Estimated by a model fitted to DFT

Calculations on one Ni atom in an interstitial position with B occupying one C site as its nearest neighbour in 4H-SiC with ML-estimated HSE06 (remark: shallow levels aren't counted) yield a location of ε(0/-1) above the valence band edge of 1.87 eV. Calculations on a complex of a Cr_i interstitial and a Mn_i interstitial in diamond cubic Si (space group Fd-3m) with estimated HSE06 (remark: shallow levels aren't counted) yield a transition level above valence band (+2/+1) of 0.37 eV. With ML-estimated HSE06, we obtain for substitutional Mo on the Si site as a nearest neighbour of C substituting for Si in Si2N2O (space group Cmc21) a complex binding energy, C_Si(0) + Mo_Si(+2) → C_Si–Mo_Si(+2) of 0.61 eV. Calculations on a complex of an Ag_Ga substitution and Na replacing a Zn atom in crystalline InGaZnO4, with Ga and Zn ordered in rows with ML-HSE06 yield an association energy for Ag_Ga(+1) + Na_Zn(-1) → Ag_Ga–Na_Zn(0) of 0.59 eV. With surrogate HSE06, we obtain for Ti on Hf's site next to interstitial K in monoclinic HfO2 (space group P21/c) (remark: shallow levels aren't counted) a CBM-referenced depth of ε(+1/0) of 2.31 eV. Calculations on interstitial K next to interstitial N in ceria (CeO2) with ML-estimated HSE06 yield a binding energy of the 0 complex of 0.5 eV. With estimated HSE06, we obtain for La substituting for Sr in the first coordination shell of Zr at a site normally held by Ti in tetragonal SrTiO3 a defect-pair binding energy for La_Sr(+1) + Zr_Ti(0) → La_Sr–Zr_Ti(+1) of -0.19 eV. Calculations on Mg on Si's site next to Na on Si's site in beta-Si3N4 (space group P63/m) with ML-estimated HSE06 (remark: shallow levels aren't counted) yield a E(0/-1) − E_VBM of 1.25 eV. With ML-HSE06, we obtain for one Cl atom in an interstitial position directly beside Hf on the Mg sublattice in rock-salt MgO a neutral complex dissociation energy of 2.54 eV. With surrogate r2SCAN, we obtain for Fe on the Al site paired with a Al vacancy with charge -4 in AlN (space group P63mc) (wurtzite) a long-range migration barrier of 2.24 eV. With surrogate r2SCAN, we obtain for vacancy-mediated As_O (V_O partner) carrying total charge +1 in ZrO2 (monoclinic) a migration barrier of 2.54 eV. Calculations on Y on the Cd site paired with a Cd vacancy carrying total charge -1 in CdTe (zinc-blende) with ML-predicted HSE06 yield a migration enthalpy of 1.31 eV. Calculations on a nearest-neighbor pair of a Be atom at an interstitial site and Al on the In site in bixbyite In2O3 with surrogate HSE06 yield a binding energy for all-neutral constituents of 0.43 eV. With surrogate HSE06, we obtain for a Fe atom occupying a Ga site paired with interstitial Ga in wurtzite GaN (remark: shallow levels aren't counted) a position of the +3/+2 level above the VBM of 0.6 eV. With ML-predicted HSE06, we obtain for Ge at a Ga site next to a N atom at an interstitial site in zinc-blende GaP (remark: shallow levels aren't counted) a ε(+1/0) above the valence band maximum of 0.49 eV. With ML-estimated HSE06, we obtain for the nearest-neighbour pair of substitutional Ge on the Hf site and substitutional C on the O site in hafnon, HfSiO4 a binding energy (positive if they attract) (between neutral defects) of 1.54 eV. Calculations on an interstitial Mn atom in the first coordination shell of substitutional La on the Al site in α-Al2O3 with ML-HSE06 (remark: shallow levels aren't counted) yield a +2/+1 thermodynamic level (from VBM) of 3.51 eV. With ML-estimated HSE06, we obtain for the Ni interstitial directly beside Si occupying one Sc site in cubic Sc2O3 a binding energy in the neutral charge state of 1.12 eV. Calculations on Ca on Si's site next to interstitial Na in α-quartz SiO2 (space group P3221) with surrogate HSE06 yield a binding energy (positive if they attract) (Ca_Si(-2) + Na_i(+1) → Ca_Si–Na_i(-1)) of 2.64 eV. With ML-HSE06, we obtain for Y at a La site paired with a K interstitial in hexagonal La2O3 a complex binding energy for total charge 0 of 0.34 eV. Calculations on interstitial Hf directly beside an interstitial Fe atom in HfZrO4 (space group Pc) (an ordered alloy) with ML-estimated HSE06 yield a stabilization energy of the pair in Fe_i(0) + Hf_i(+2) → Fe_i–Hf_i(+2) of 0.61 eV. With estimated HSE, we obtain for vanadium at an interstitial site paired with Sn replacing Y in cubic Y₂O₃ (space group Ia3̄) a pair binding energy (Sn_Y⁺ + vanadiumᵢ⁺ ⇌ (Sn_Y-vanadiumᵢ)²⁺, isolated defects minus complex) of 0.39 eV. Calculations on the nearest-neighbour configuration of B at a site normally held by Zn and the Sc-on-Zn substitution in zinc-blende ZnS with ML-estimated HSE06 (remark: shallow levels aren't counted) yield a transition level below conduction band (+2/0) of 0.74 eV. With ML-estimated HSE06, we obtain for Hf on the B site next to Sc at a B site in bulk hexagonal BN a binding energy (Fermi level at the conduction band's bottom) of 0.74 eV. With estimated HSE06, we obtain for the As_Ga-Fe_Ga complex in zinc-blende GaSb an energy released by the reaction As_Ga(+1) + Fe_Ga(-1) → As_Ga–Fe_Ga(0) of 0.26 eV. Calculations on a nearest-neighbor pair of germanium at an indium site and an aluminum atom occupying a gallium site in In0.5Ga0.5As, with In and Ga in alternate (001) planes (the real alloy is mostly random) with ML-estimated HSE06 yield a reaction energy gain for Al_Ga(0) + Ge_In(+1) → Al_Ga–Ge_In(+1) of -0.02 eV. With ML-r2SCAN, we obtain for migration of interstitial tantalum in TiO2 (space group P42/mnm) (rutile, charge +2) an energy barrier for diffusion (excluding formation) of 1.93 eV. Calculations on Pt substituting Ir and migrating via a Ir vacancy in fcc Ir with estimated r2SCAN yield an energy barrier for diffusion (excluding formation) of 2.55 eV. Calculations on a complex of a B atom occupying an In site and interstitial F in zinc-blende InP with estimated HSE06 yield a binding energy of the pair in charge state +1 of 0.48 eV. Calculations on Ru(Ni) diffusing via V(Ni) in Ni (space group Fm-3m) (fcc) with estimated r2SCAN yield a diffusion barrier of 1.44 eV. Calculations on the Sr_Zn-N_i complex in wurtzite ZnO (space group P63mc) with ML-HSE06 (remark: shallow levels aren't counted) yield a transition level above valence band (+2/+1) of 0.46 eV. With ML-HSE06, we obtain for Mg on C's site next to interstitial Ni in C (space group Fd-3m) (remark: shallow levels aren't counted) a ε(+2/+1) above the valence band maximum of 0.18 eV.